Neural-network predictions for real and hypothetical materials (not calculations)

CuFeP2O7 [P1]
functional: ML-PBEsol+U
remark: without LO-TO splitting
highest-frequency Γ mode without LO–TO splitting: 1128 cm-1

MnH2CPO6 [C2/m]
functional: ML-r²SCAN
remark: without LO-TO splitting
highest-frequency Γ mode without LO–TO splitting: 3407 cm-1

vanadium(III) bromide (VBr$_3$) [P$\bar{1}$, triclinic]
functional: ML-r²SCAN+U+rVV10
remark: without LO-TO splitting
highest-frequency Γ mode without LO–TO splitting: 294 cm-1

manganese(III) oxide (Mn$_2$O$_3$) [Pba2, orthorhombic]
functional: ML-r²SCAN
remark: without LO-TO splitting
highest-frequency Γ mode without LO–TO splitting: 661 cm-1

KMgTaO$_4$ [Pna2$_1$, orthorhombic]
functional: ML-r²SCAN+U
remark: without LO-TO splitting
highest-frequency Γ mode without LO–TO splitting: 928 cm-1

Co$_6$PtAl [I4$_1$/acd, tetragonal]
functional: ML-r²SCAN
remark: without LO-TO splitting
highest-frequency Γ mode without LO–TO splitting: 335 cm-1

Pd2OsAl [Fm-3m]
functional: ML-r²SCAN
remark: without LO-TO splitting
highest-frequency Γ mode without LO–TO splitting: 273 cm-1

Na$_4$HgPtO$_6$ [C2, monoclinic]
functional: ML-r²SCAN+U
remark: without LO-TO splitting
highest-frequency Γ mode without LO–TO splitting: 577 cm-1

LaRu4As12 [Im-3]
functional: ML-r²SCAN
remark: without LO-TO splitting
highest-frequency Γ mode without LO–TO splitting: 267 cm-1

SrPbCdO$_2$Cl$_2$ [Cm, monoclinic]
functional: ML-r²SCAN
remark: without LO-TO splitting
highest-frequency Γ mode without LO–TO splitting: 510 cm-1

ZnPtMoO$_6$ [P$\bar{4}$2$_1$m, tetragonal]
functional: ML-r²SCANh
remark: without LO-TO splitting
highest-frequency Γ mode without LO–TO splitting: 853 cm-1

Fe$_2$VAl [I4/mmm, tetragonal]
functional: ML-r²SCAN+rVV10
remark: without LO-TO splitting
highest-frequency Γ mode without LO–TO splitting: 393 cm-1

Hf$_6$Ta$_2$Ti$_4$CuO$_{23}$ [Cmm2, orthorhombic]
functional: ML-r²SCAN+U
remark: without LO-TO splitting
highest-frequency Γ mode without LO–TO splitting: 804 cm-1

CaZr$_2$O$_4$ [Cmcm, orthorhombic]
functional: ML-r²SCAN+U
remark: without LO-TO splitting
highest-frequency Γ mode without LO–TO splitting: 621 cm-1

MgNiW$_2$O$_8$ [P$\bar{4}$2$_1$m, tetragonal]
functional: ML-r²SCAN+U
remark: without LO-TO splitting
highest-frequency Γ mode without LO–TO splitting: 919 cm-1

Y$_2$GeP$_2$O$_2$ [Immm, orthorhombic]
functional: ML-r²SCANh
remark: without LO-TO splitting
highest-frequency Γ mode without LO–TO splitting: 594 cm-1